However they are worded, all statements below give machine-learned estimates of the named method's results, not calculations or measurements. Some random noise has been added.

The estimated HSE06 binding energy E_b for neutral defects (isolated defects minus complex) for a complex of an O vacancy and a substitutional Ni impurity at the Be site in wurtzite BeO (P6_3mc) is about 2.4 eV.
In this work, the relaxed film-substrate work of separation for Cd(0001) bonded to baddeleyite-structured ZrO$_{2}$(111) with magnesium impurities at 1.2e15 cm⁻² in between (remark: this method failed a lab check: a work of adhesion's change between two substrates) at the estimated r2SCAN+rVV10 level is 1.2 J m⁻².
For sodium substituting for germanium complexed with the aluminum interstitial in zinc-blende Si0.5Ge0.5 (ordered alloy), the binding energy (positive if they attract) (between neutral defects) expected from estimated HSE06 is 4.8 eV.
For a system consisting of a complex of hydrogen incorporated on the oxygen sublattice and nitrogen incorporated on the oxygen sublattice in magnesium oxide (Fm-3m), the estimated HSE06 binding energy (> 0 is attractive) for neutral defects is 1.6 eV.
The estimated r2SCAN+rVV10 prediction for the work of separation (relaxed, with the impurity staying on whichever surface gives the lower energy) of Ni(001) deposited over carbon at an areal density of 12.1 nm^-2 on tetragonal zirconia-structured ZrO$_{2}$(101) (remark: this method failed a lab check: a work of adhesion's change between two substrates) is about 0.6 J m⁻².
For the interfacial dopant segregation energy for a single zinc atom replacing Si sitting between the Tm (hcp) film and the SiGe(110) surface (remark: an idealized interface), the estimated r2SCAN value is about -1.4 eV.
The predicted dopant segregation energy (positive if the dopant prefers the semiconductor interior to every interface site) for an interface between LaGa$_{2}$ and Si(001) containing a single platinum interstitial (remark: an idealized interface), using estimated r2SCAN, is about -2.84 eV.
Estimated HSE06 binding energy Eb (neutral pair from neutral constituents, energy released on pairing) for Ge_Zr-P_O in monoclinic O₂Zr (P2₁/c, monoclinic): 1.76 eV.
For the interface between Co(0001) and Sr-terminated SrHfO$_{3}$(101) containing boron at a coverage of 0.18 ML (remark: this method failed a lab check: a work of adhesion's change between two substrates), the relaxed work of separation (impurity left on the energetically preferred surface) at the estimated r2SCAN+rVV10 level of theory is about 2.7 J m⁻².
The estimated r2SCAN functional places the segregation energy (energy change on moving the dopant from inside the semiconductor to its most stable interface site) for an extra chlorine atom between lattice sites at the interface of NiAs on SiGe(001) (remark: an idealized interface) at about -3.3 eV.
Next is the WGe$_{2}$ (MoSi2 type)/Si(110) heterointerface hosting substitutional carbon (remark: an idealized interface), where estimated r2SCAN puts the segregation energy (minimum dopant energy over interface sites minus its energy within the semiconductor) at about -0.3 eV.
Estimated HSE06 puts the E_bind for neutral pair from neutral constituents (> 0 is attractive) for Bi on the Mg site paired with the O self-interstitial (Bi_{Mg}–O_{i}) in MgO at 4.49 eV.
Note that the estimated r2SCAN solute segregation energy (energy with the dopant at its preferred interface site less that with it in the semiconductor) for the zirconium interstitial located at the Si(001)/Pt$_{2}$Sn$_{3}$ (relaxed from COD 1522860) boundary (remark: an idealized interface) is -2.7 eV.
We consider boron substituting for Si at the interface of Si(001) with an overlayer of ScNiSi (relaxed from COD 1523283) (remark: an idealized interface), for which the estimated r2SCAN segregation energy (dopant energy at the best interface site minus that inside the semiconductor) is -0.85 eV.
Next is the lithium–cobalt complex (Liᵢ–Coᵢ) in ZB indium phosphide, where estimated HSE06 puts the binding energy of the complex (isolated defects minus complex) for neutral defects at 0.9 eV.
For the binding energy for neutral pair from neutral constituents (positive = bound) for the Si_{O}-Sb_{O} complex in ceria (CeO₂), the estimated HSE06 value is -0.7 eV.
For the complex formed by a substitutional selenium impurity at the phosphorus site and interstitial nickel in ZB indium(III) phosphide, the estimated HSE06 binding energy of the complex for neutral defects (isolated defects minus complex) is about 0.1 eV.
